tetragonal BAl₈ (I4/mmm, no. 139), (301) slab by an ML model of the study of adsorption in HSE06+D4 (starting from r2SCAN's structures) -> sulfur adsorption energy E_ads at the HSE06-D4 level -2.1 eV
tetragonal Y₆Mn₄WN₁₃ (I4/mmm, no. 139), (001) slab by ML-r2SCAN meta-GGA -> energy of nitrogen adsorption with the regularized-restored SCAN (r²SCAN) functional 0.8 eV
trigonal U₃Pt₃AgSe₆S₈ (P312, no. 149), (0001) slab by ML-BEEF-vdW, on RPBE's structures -> E_ads(H) from BEEF-vdW 0.1 eV
PrTiN2 (Pmmn), (011) surface by an ML model of the study of adsorption in HSE06+D4 (starting from r2SCAN's structures) -> hydrogen adsorption energy E_ads at the HSE06-D4 level -1.0 eV
MnTi2Au4 (C2/m), (001) surface by ML-RPBE -> ΔE_N (RPBE) 0.8 eV
hexagonal ZrVO₄ (P6/mmm, no. 191), (112̄1) slab by ML-RPBE -> ΔE_C (RPBE) 4.1 eV
orthorhombic MgPd₂Al₅ (Immm, no. 71), (001) slab by ML-r2SCAN meta-GGA -> energy of adsorption of CO (r²SCAN meta-GGA) -0.8 eV
orthorhombic HfTa₂Sn₃ (F222, no. 22), (001) slab by ML-r2SCAN meta-GGA -> energy of hydrogen adsorption with the regularized-restored SCAN (r²SCAN) functional -0.8 eV
tetragonal Mo₄Co₃Au₂ (I4/mmm, no. 139), (001) slab by an ML model of the study of adsorption in HSE06 (starting from r2SCAN's structures) -> hybrid-DFT (HSE06) adsorption energy for *H 0.1 eV
monoclinic Y₄RhSb (P2₁/m, no. 11), (112̄) slab by ML-RPBE -> ΔE_H (RPBE) -1.0 eV
cubic zinc iron oxide (Fd3̄m, no. 227), (100) slab by an ML model of the study of adsorption in HSE06 (starting from r2SCAN's structures) -> energy of adsorption of OH from the Heyd–Scuseria–Ernzerhof (HSE06) functional 1.0 eV
MnFe2As (Fm-3m), (100) surface by ML-RPBE -> ΔE_C (RPBE) 1.8 eV
orthorhombic Ba₃AlO₄ (Pnma, no. 62), (110) slab by an ML model of the study of adsorption in HSE06 (starting from r2SCAN's structures) -> hybrid-DFT (HSE06) adsorption energy for *Cl -2.9 eV
orthorhombic CoAs₂O₇ (Fdd2, no. 43), (110) slab by an ML model of the study of adsorption in HSE06 (starting from r2SCAN's structures) -> hybrid-DFT (HSE06) adsorption energy for *H -2.1 eV
orthorhombic Rh₅Cu₃ (Immm, no. 71), (010) slab by an ML model of the study of adsorption in HSE06 (starting from r2SCAN+rVV10's structures) -> hybrid-DFT (HSE06) adsorption energy for *O 0.5 eV
tetragonal La₂MgSn₂ (P4/mbm, no. 127), (110) slab by ML-RPBE -> E_ads of CO (RPBE) -1.2 eV
monoclinic Zr₃Ga₃Al (C2/m, no. 12), (100) slab by ML-r2SCAN meta-GGA -> energy of oxygen adsorption with the regularized-restored SCAN (r²SCAN) functional -2.0 eV
monoclinic Co₄Si₃Te₅ (Pc, no. 7), (100) slab by an ML model of the study of adsorption in HSE06+D4 (starting from r2SCAN's structures) -> hydrogen adsorption energy E_ads at the HSE06-D4 level -0.5 eV
GaAl2BN4 (P21), (001) surface by ML-RPBE -> ΔE_H (RPBE) -0.2 eV
cubic Ru₃Ge₄As₃ (Im3̄m, no. 229), (110) slab by ML-RPBE -> ΔE_O (RPBE) 0.5 eV
orthorhombic PdIrVS₄ (Imma, no. 74), (103) slab by an ML model of the study of adsorption in HSE06+D4 (starting from r2SCAN's structures) -> oxygen adsorption energy E_ads at the HSE06-D4 level 0.7 eV
cubic NaBiTe₂ (Fd3̄m, no. 227), (331) slab by ML-r2SCAN meta-GGA -> energy of adsorption of OOH (r²SCAN meta-GGA) 3.8 eV
orthorhombic YZr₆AlFe₆Si (Amm2, no. 38), (001) slab by an ML model of the study of adsorption in HSE06+D4 (starting from r2SCAN's structures) -> fluorine adsorption energy E_ads at the HSE06-D4 level -2.6 eV
Ho2AgIn3 (P3m1), (11-20) surface by ML-r2SCAN meta-GGA -> energy of adsorption of CO (r²SCAN meta-GGA) -1.5 eV
tetragonal Mg₂CoAuSb₂ (P4̄m2, no. 115), (112) slab by ML-RPBE -> E_ads of OH (RPBE) -0.8 eV
tetragonal Ca₂IrPtN (P4/mmm, no. 123), (103) slab by ML-RPBE -> ΔE_H (RPBE) -0.5 eV
Ga4O5 (Cm), (041) surface by ML-RPBE -> ΔE_H (RPBE) 0.0 eV
cubic magnesium monosulfide (F4̄3m, no. 216), (110) slab by ML-r2SCAN meta-GGA -> energy of adsorption of H₂O (r²SCAN meta-GGA) -1.0 eV
Mn3CuAl4 (P1), (120) surface by an ML model of the study of adsorption in HSE06+D4 (starting from r2SCAN's structures) -> sulfur adsorption energy E_ads at the HSE06-D4 level -2.1 eV
LuCoB4 (Pbam), (120) surface by ML-r2SCAN meta-GGA -> energy of adsorption of CH₃ (r²SCAN meta-GGA) -0.3 eV
rhombohedral TlLaO₂ (R3̄m, no. 166), (0001) slab by ML-RPBE -> E_ads of OH (RPBE) 1.5 eV
orthorhombic Y₄B₂Sb₆Pd₂Ru (Fddd, no. 70), (111) slab by an ML model of the study of adsorption in HSE06 (starting from r2SCAN+rVV10's structures) -> hybrid-DFT (HSE06) adsorption energy for *S -1.7 eV